Within ML-r2SCAN+rVV10 with HSE06 band edges, Ta2O5(110) covered by Mo(110) is found to have an n-type Schottky barrier of 0.97 eV.
AuCo/a-HfSiO4 was studied in ML-r²SCAN (remark: a learned potential made the glass; this method failed a lab check), where its effective gate work function φm,eff equals 4.88 eV.
Within ML-r²SCAN, the interface between NbB2 and AlN(000-1) is found to have a specific interface energy γi of 1.79 J/m².
the junction between β-In0.25Ga1.75O3 and β-Al1.25In0.5Ga0.25O3 grown on β-AlGaO3(010) was studied in an ML model of a dielectric-dependent hybrid + SOC (remark: this method failed a lab check), where its band offset CBM(β-Al1.25In0.5Ga0.25O3) − CBM(β-In0.25Ga1.75O3) equals 0.63 eV.
Within ML-r2SCAN+U+rVV10, Ti3LiKI6Br3 [I-42m] is found to have a hole mass of 5.0 mₑ.
Within ML-r2SCAN+rVV10, melt-quenched amorphous WAlOxNy (W:Al = 93:7, O:N = 82:18) (remark: a learned potential made the glass) is found to have a gravimetric density of 6.23 g/cm^3.
the single-layer antimonene/Os(0001) interface was studied in ML-r2SCAN+rVV10 with HSE06 band edges (remark: this method failed a lab check), where its n-type Schottky barrier equals 0.92 eV.
Within ML-r2SCAN+rVV10, amorphous Ta40Ti28Te16Ni16 oxide (remark: a learned potential made the glass) is found to have a formation energy E_f of -2.68 eV atom⁻¹.
melt-quenched amorphous TiYBOxNy (Ti:Y:B = 51:28:21, O:N = 42:58) was studied in ML-r²SCAN (remark: a learned potential made the glass), where its static dielectric constant equals 24.2.
Within ML-r²SCAN, CuNa7As4H4O16 [P2/m] is found to have an electron effective mass of 0.52 mₑ.
the junction between Zn0.5625Cd0.4375Se and In0.4375Al0.5625P0.625Sb0.375 grown on GaAs0.125Sb0.875(001) was studied in ML-HSE06 + SOC (remark: this method failed a lab check), where its band offset CBM(In0.4375Al0.5625P0.625Sb0.375) − CBM(Zn0.5625Cd0.4375Se) equals 0.58 eV.
Within ML-r2SCAN+rVV10, melt-quenched amorphous Ta0.55Ge0.35Ca0.1O2.175 (remark: a learned potential made the glass) is found to have a modulus of elasticity of 78 GPa.
Within ML-r2SCAN with HSE06 band edges, the interface between ZrB2 and O-terminated diamond(111) (remark: this method failed a lab check) is found to have an n-type Schottky barrier of 3.66 eV.
La6RhRe2Au [R3] was studied in ML-r²SCAN, where its ΔHf equals -0.25 eV atom⁻¹.
Within ML-r2SCAN+rVV10, CuZn(110) on CaSnO3(001) (orthorhombic perovskite structure) (remark: this method failed a lab check) is found to have a separation work of 1.43 J/m².
Within ML-r²SCAN, Ta2InSnTe4 [I4/mmm] is found to have a ΔHf of -0.19 eV atom⁻¹.
the junction between LaScO3 and Ca0.5Pb0.5HfO3 grown on NdScO3(001) was studied in an ML model of a dielectric-dependent hybrid + SOC (remark: this method failed a lab check), where its band offset VBM(LaScO3) − VBM(Ca0.5Pb0.5HfO3) equals -1.08 eV.
Within ML-r2SCAN+rVV10, melt-quenched amorphous Zr0.06As0.44S0.5 (remark: a learned potential made the glass) is found to have a gravimetric density of 3.45 g/cm^3.
The (010) face of IrNaK3O4 [C2/c] was studied in ML-r²SCAN, where its ionization potential (IP) equals 2.49 eV.
the single-layer arsenene/Tl(0001) interface was studied in ML-r2SCAN+rVV10, where its unrelaxed work of separation W_sep equals 0.48 J/m².
Within ML-HSE, a Mo dopant on a Nb site (Mo_Nb) in double perovskite NbDySr2O6 (remark: further charges may be stable; 4f levels left out) is found to have an E(0/-) - E_VBM of 4.02 eV.
Si with an a-Sc0.9Mg0.1O1.45 overlayer was studied in ML-r2SCAN with hybrid band edges (remark: a learned potential made the glass; this method failed a lab check), where its band offset CBM(Sc0.9Mg0.1O1.45) − CBM(Si) equals 1.62 eV.
Within ML-r2SCAN+rVV10, tetragonal Nb4O5(100)/monoclinic HfZrO4(001) [ferroelectric hafnia (100)], fit 4 (remark: this method failed a lab check) is found to have an ideal work of separation (W_sep) of 2.75 J/m².
Within ML-r2SCAN with HSE06 band edges, the interface between Rh2Sb and InAlP2(001) (remark: this method failed a lab check) is found to have an n-type Schottky barrier of 1.21 eV.
GaN with an a-Si0.6Ti0.4O1.71N0.19 overlayer was studied in ML-r2SCAN with hybrid band edges (remark: a learned potential made the glass; this method failed a lab check), where its band offset CBM(Si0.6Ti0.4O1.71N0.19) − CBM(GaN) equals 1.73 eV.
Within ML-r2SCAN with HSE06 band edges, the interface between ZrNi3 and Cd2SeTe(001) (remark: this method failed a lab check) is found to have an n-type Schottky barrier of -0.02 eV.
Within ML-r2SCAN with HSE06's shift, amorphous Si85Fe15 oxynitride with 39% N (remark: a learned potential made the glass; this method failed a lab check) is found to have a predicted E_Tauc of 4.15 eV.
The (001) face of Ni4SrP3 [P4/mmm] was studied in ML-r²SCAN, where its surface energy γ equals 0.93 J/m².
Within ML-r2SCAN with HSE06's shift, melt-quenched amorphous AlBaLaOxNy (Al:Ba:La = 63:21:16, O:N = 66:34) (remark: a learned potential made the glass; this method failed a lab check) is found to have a predicted E_Tauc of 3.76 eV.
the single-layer GeS/AuAl2(111) interface was studied in ML-r2SCAN+rVV10 with HSE06 band edges (remark: this method failed a lab check), where its n-type Schottky barrier equals 0.96 eV.
Within ML-r2SCAN+rVV10, C5H6LiN3O3 [P-1] is found to have an electron effective mass of 7.2 mₑ.
Within ML-PBEsol + SOC, HoB2Mo3OsRu6 [P2/m] is found to have a bulk resistivity at room temperature of 68 micro-ohm cm.